Learned estimates of DFT results for known or invented materials (not simulated directly):

ML-r²SCAN+rVV10 predicts that melt-quenched amorphous SrHfLaOx (Sr:Hf:La = 44:41:15) (remark: a learned potential made the glass) has a mean coordination of the cations of 6.1.